Ca3Os on amorphous Al2O3; ML-DFT (r2SCAN) (remark: a learned potential made the glass); rigid work of separation: 2.48 J/m^2
Ba2PtSe (P-1), antisite Se on the Ba sublattice, in the growth that favours it most; ML-r2SCAN with HSE06 band edges (remark: further charges may be stable); E_form (EF at midgap): 2.31 eV
interface between Cd3Mo and Al2O3, interfacial oxygen 2 nm⁻²; ML-DFT (r2SCAN) (remark: a learned potential made the glass); rigid work of separation: 1.56 J/m^2
InAs0.8125P0.1875/GaSb on Zn0.0625Cd0.9375Se(110); ML-HSE06 + SOC (remark: this method failed a lab check); barrier height for holes going from InAs0.8125P0.1875 to GaSb: -0.70 eV
amorphous Ge95N5 (mass density 2.399 g cm⁻³); ML-DFT (r2SCAN) (remark: a learned potential made the glass); static dielectric constant ε0: 22.9
RuS2 (P4_2/mnm), S vacancy (V(S)) diffusion, path: the easiest; ML-r2SCAN+U on a learned potential's paths; migration energy: 1.91 eV
ordered ScAs0.875P0.125 (F-43m), interstitial H, in the growth that favours it most; ML-r2SCAN with HSE06 band edges (remark: further charges may be stable); E_form (EF at midgap): 1.13 eV
Sr3CaS4 (P4/mmm); ML-r2SCAN+rVV10; effective mass (holes): 0.91 m0
Ca16CeZr15O48 (P-1); ML-hybrid DFT (HSE06); estimated Eg: 4.47 eV
FeSiAg2As2O10 (Pmc2_1); ML-DFT (r2SCAN); B0: 68 GPa
Sc3Ru5Co (R-3), (01-12) face; ML-DFT (r2SCAN); surface energy σ: 2.26 J/m^2
Al with Ba in solid solution (550 K); ML-DFT (r2SCAN); grain boundary segregation free energy: -2.25 eV